A fitted model's guesses for materials that may not exist.

Task: estimate the ML-hybrid DFT (HSE06) result for ordered WSe₀.₅S₁.₅(101̄1) (No. 187) (from the bulk band edges).
Answer: E_vac − E_VBM 5.2 eV

Q: What does ML-r²SCAN+U give for ZnCoGeO₄(100) (No. 91) (from the bulk band edges)?
A: The E_vac − E_VBM is 6.1 eV.

Q: What does ML-hybrid DFT (HSE06) give for CsScTe₂(101̄4) (No. 166) (from the bulk band edges)?
A: The E_vac − E_VBM is 4.3 eV.

Task: estimate the ML-r²SCAN+rVV10 result for SrAg₂Te₂(210) (No. 62) (from the bulk band edges).
Answer: E_vac − E_VBM 4.6 eV

Q: What does ML-DFT (r2SCAN) give for the (100) surface of CdZnTe2 (Pna21) (from the bulk band edges)?
A: The E_vac − E_VBM is 5.4 eV.

Task: estimate the ML-hybrid DFT (HSE06) result for C₃HO₆Tb(100) (No. 62) (from the bulk band edges) (remark: 4f levels left out).
Answer: E_vac − E_VBM 8.3 eV

Q: What does ML-hybrid DFT (HSE06) give for the (100) face of MgGeO(BO₃) (No. 62) (from the bulk band edges)?
A: The E_vac − E_VBM is 7.3 eV.

Task: estimate the ML-hybrid DFT (HSE06) result for the (001) surface of AgHg2InTe4 (I-42m) (from the bulk band edges).
Answer: E_vac − E_VBM 5.2 eV

Task: estimate the ML-hybrid DFT (HSE06) result for the (20-1) surface of Lu2O3 (C2/m) (from the bulk band edges).
Answer: E_vac − E_VBM 7.4 eV

Q: What does ML-r²SCAN+rVV10 give for the (001) surface of Cs2CdCl4 (I4/mmm) (from the bulk band edges)?
A: The E_vac − E_VBM is 6.1 eV.

Q: What does ML-hybrid DFT (HSE06) give for lithium metathioborate(100) (No. 33) (from the bulk band edges)?
A: The E_vac − E_VBM is 6.6 eV.

Task: estimate the ML-hybrid DFT (HSE06) result for CaMgGa₂O₅(101̄0) (No. 150) (from the bulk band edges).
Answer: E_vac − E_VBM 7.9 eV

Q: What does ML-DFT (r2SCAN) give for the (100) surface of BaAg2CuV2O8 (P-1) (from the bulk band edges)?
A: The E_vac − E_VBM is 5.9 eV.

Q: What does ML-hybrid DFT (HSE06) give for Sr₂MnSiO₆(121) (No. 87) (from the bulk band edges)?
A: The E_vac − E_VBM is 7.3 eV.

Q: What does ML-hybrid DFT (HSE06) give for the (101) surface of NiBiVO5 (Pbca) (from the bulk band edges)?
A: The E_vac − E_VBM is 6.8 eV.

Q: What does ML-hybrid DFT (HSE06) give for Ba₂YNpO₆(311̄) (No. 12) (from the bulk band edges)?
A: The E_vac − E_VBM is 5.5 eV.

Q: What does ML-DFT (r2SCAN) give for the (10-1) surface of C6H11NO (C2/c) (from the bulk band edges)?
A: The E_vac − E_VBM is 5.6 eV.

Task: estimate the ML-hybrid DFT (HSE06) result for Cs₃Ba₂Ag₂H₂₁Ir₄(100) (No. 216) (from the bulk band edges).
Answer: E_vac − E_VBM 5.3 eV

Q: What does ML-r²SCAN+rVV10 give for hafnium diselenide(101̄7) (No. 166) (from the bulk band edges)?
A: The E_vac − E_VBM is 5.7 eV.

Task: estimate the ML-hybrid DFT (HSE06) result for Ca₂GeMo₂CO₃F₁₈(011̄) (No. 2) (from the bulk band edges).
Answer: E_vac − E_VBM 10.5 eV

Q: What does ML-hybrid DFT (HSE06) give for aluminum hydroxide(101) (No. 19) (from the bulk band edges)?
A: The E_vac − E_VBM is 8.0 eV.

Task: estimate the ML-DFT (r2SCAN) result for TlInCr₂O₈(001) (No. 12) (from the bulk band edges).
Answer: E_vac − E_VBM 6.8 eV

Task: estimate the ML-hybrid DFT (HSE06) result for SrMgAs₂O₇(012) (No. 2) (from the bulk band edges).
Answer: E_vac − E_VBM 8.9 eV

Q: What does ML-hybrid DFT (HSE06) give for the (210) surface of CsReS4 (Pnma) (from the bulk band edges)?
A: The E_vac − E_VBM is 6.5 eV.

Task: estimate the ML-r²SCAN+rVV10 result for the (001) surface of Tm(OH)2Br (P21/m) (from the bulk band edges) (remark: 4f levels left out).
Answer: E_vac − E_VBM 7.2 eV

Task: estimate the ML-r²SCAN+U result for the (100) surface of Ni2HfO4 (Fd-3m) (from the bulk band edges).
Answer: E_vac − E_VBM 6.6 eV

Task: estimate the ML-DFT (r2SCAN) result for Sr₃In₂O₆(101) (No. 139) (from the bulk band edges).
Answer: E_vac − E_VBM 4.5 eV

Task: estimate the ML-DFT (r2SCAN) result for Ba₃Sn₂O₇(201) (No. 51) (from the bulk band edges).
Answer: E_vac − E_VBM 4.6 eV

Q: What does ML-DFT (r2SCAN) give for antimony tetroxide(101̄) (No. 14) (from the bulk band edges)?
A: The E_vac − E_VBM is 6.3 eV.

Task: estimate the ML-DFT (r2SCAN) result for Rb₉In₄As₇(001) (No. 2) (from the bulk band edges).
Answer: E_vac − E_VBM 2.4 eV

Task: estimate the ML-r²SCAN+U result for NaCu₃Ti₂O₆(101̄7) (No. 166) (from the bulk band edges).
Answer: E_vac − E_VBM 4.7 eV

Q: What does ML-hybrid DFT (HSE06) give for As₂Te₂Se(101̄1) (No. 164) (from the bulk band edges)?
A: The E_vac − E_VBM is 5.1 eV.